Values estimated by a neural network for real and hypothetical materials.

Calculations on Ca3ZnTiWO9 (space group #186) with ML-r²SCAN + SOC yield a r²SCAN bandgap including SOC of 3.17 eV.
With ML-r²SCAN + SOC, we obtain for RbH2I3 (space group #63) a r²SCAN bandgap including SOC of 3.18 eV.
Calculations on Pt4I4BrCl3 (space group P21/c) with ML-r²SCAN + SOC yield a r²SCAN bandgap including SOC of 1.14 eV.
Calculations on RbSnON (space group Pca21) with ML-r²SCAN + SOC yield a r²SCAN bandgap including SOC of 1.92 eV.
With ML-r²SCAN + SOC, we obtain for SrAl2C2 (space group #164) a r²SCAN bandgap including SOC of 0.82 eV.
With ML-r²SCAN + SOC, we obtain for CsAlGeO4 (space group #44) a r²SCAN bandgap including SOC of 4.80 eV.
Calculations on LiAt (space group Fm-3m) with ML-r²SCAN + SOC yield a r²SCAN bandgap including SOC of 2.90 eV.
With ML-r²SCAN + SOC, we obtain for Cs3Rb3B2O6 (space group #34) a r²SCAN bandgap including SOC of 3.06 eV.
Calculations on NaCa2NH2 (space group #62) with ML-r²SCAN + SOC yield a r²SCAN bandgap including SOC of 2.28 eV.
With ML-r²SCAN + SOC, we obtain for Ba2CaF6 (space group #71) a r²SCAN bandgap including SOC of 7.32 eV.
With ML-r²SCAN + SOC, we obtain for RaGa2SiSe6 (space group P1) a r²SCAN bandgap including SOC of 2.59 eV.
With ML-r²SCAN + SOC, we obtain for Ga3AlP4 (space group #121) a r²SCAN bandgap including SOC of 1.84 eV.
With ML-r²SCAN + SOC, we obtain for Na2Ca3Fe5O8(SO4)2(OH)2Cl (space group C2/c) a r²SCAN bandgap including SOC of 1.52 eV.
Calculations on TlScGeCl6 (space group P312) with ML-r²SCAN + SOC yield a r²SCAN bandgap including SOC of 3.18 eV.
With ML-r²SCAN + SOC, we obtain for Ca2SP4 (space group #62) a r²SCAN bandgap including SOC of 1.38 eV.
With ML-r²SCAN + SOC, we obtain for AgBTe2 (space group #161) a r²SCAN bandgap including SOC of 1.25 eV.
With ML-r²SCAN + SOC, we obtain for Hf4Ag3AsS14 (space group #47) a r²SCAN bandgap including SOC of 0.86 eV.
Calculations on NaTlHfCl6 (space group #149) with ML-r²SCAN + SOC yield a r²SCAN bandgap including SOC of 3.74 eV.
Calculations on CsLiWS4 (space group #11) with ML-r²SCAN + SOC yield a r²SCAN bandgap including SOC of 2.12 eV.
With ML-r²SCAN + SOC, we obtain for K2BaGd2Sb2O8 (space group P-1) a r²SCAN bandgap including SOC of 3.05 eV.
With ML-r²SCAN + SOC, we obtain for Rb2In2O(OH)6 (space group Aea2) a r²SCAN bandgap including SOC of 3.39 eV.
Calculations on Cu3Nb2S11 (space group C2/c) with ML-r²SCAN + SOC yield a r²SCAN bandgap including SOC of 0.69 eV.
Calculations on Ag2K3IO6 (space group #2) with ML-r²SCAN + SOC yield a r²SCAN bandgap including SOC of 1.49 eV.
With ML-r²SCAN + SOC, we obtain for Se2H6P8O3Pb (space group #14) a r²SCAN bandgap including SOC of 2.41 eV.
Calculations on HgZn2S3 (space group Fdd2) with ML-r²SCAN + SOC yield a r²SCAN bandgap including SOC of 1.43 eV.
With ML-r²SCAN + SOC, we obtain for Rb2CuPt2I2Cl10 (space group I4/mmm) a r²SCAN bandgap including SOC of 0.44 eV.
Calculations on BaPdSc2O6 (space group #12) with ML-r²SCAN + SOC yield a r²SCAN bandgap including SOC of 2.23 eV.
Calculations on B27H41NTe8S (space group #1) with ML-r²SCAN + SOC yield a r²SCAN bandgap including SOC of 1.48 eV.
With ML-r²SCAN + SOC, we obtain for NaSrI3 (space group P-6) a r²SCAN bandgap including SOC of 3.89 eV.
With ML-r²SCAN + SOC, we obtain for La3HoS6 (space group #36) (remark: 4f levels left out) a r²SCAN bandgap including SOC of 2.31 eV.
With ML-r²SCAN + SOC, we obtain for BaAu2CaSeS3 (space group #1) a r²SCAN bandgap including SOC of 0.93 eV.
Calculations on InCd3P3 (space group #194) with ML-r²SCAN + SOC yield a r²SCAN bandgap including SOC of 0.30 eV.